crystal  space group  functional  Im ε_inter at ħω = 1.5 eV
hafnium rhodium boride Hf3RhB4  Pmmm  ML-r²SCAN  23.3
Ba3Ga4Cu2Pd12  P-421m  ML-r²SCAN  23.0